Machine-learning estimates, not calculations

Cmcm HfSi2(001) on Fd-3m C(110) / surrogate r²SCAN+rVV10 (remark: this method failed a lab check: work of separation) / work of separation 4.2 J/m2
Fm-3m TiN(100) on I-42d CdGeAs2(100) / surrogate r²SCAN+rVV10 (remark: this method failed a lab check: work of separation) / work of separation 0.9 J/m2
film of hexagonal MoP(10-10) on orthorhombic Pb3O4(110) / surrogate r²SCAN+rVV10 (remark: this method failed a lab check: work of separation) / work of separation 0.63 J/m2
film of hexagonal V2AlC(0001) on tetragonal Ca4P2O(001) / surrogate r²SCAN+rVV10 (remark: this method failed a lab check: work of separation) / work of separation 1.59 J/m2
I4/m Hf5Te4(100) on Pnma IrSi(011) / surrogate r²SCAN+rVV10 / work of separation 1.54 J/m2
film of cubic Xe(110) on tetragonal CuAlTe2(001) / surrogate r²SCAN+rVV10 / work of separation 0.17 J/m2
film of cubic YZn(111) on cubic LaP(100) / surrogate r²SCAN+rVV10 (remark: this method failed a lab check: work of separation) / work of separation 1.71 J/m2
film of hexagonal Co(10-10) on orthorhombic K2PtS2(011) / surrogate r²SCAN+rVV10 (remark: this method failed a lab check: work of separation) / work of separation 0.94 J/m2
film of tetragonal Co2B(110) on orthorhombic WTe2(001) / surrogate r²SCAN+rVV10 / work of separation 1.79 J/m2
film of cubic Co(110) on tetragonal Mo5Si3(110) / surrogate r²SCAN+rVV10 / work of separation 4.95 J/m2
film of cubic AgCl(100) on tetragonal ScVO4(101) / surrogate r²SCAN+rVV10 / work of separation 0.64 J/m2
film of tetragonal Ta2Ni(101) on cubic AuZn(100) / surrogate r²SCAN+rVV10 / work of separation 3.96 J/m2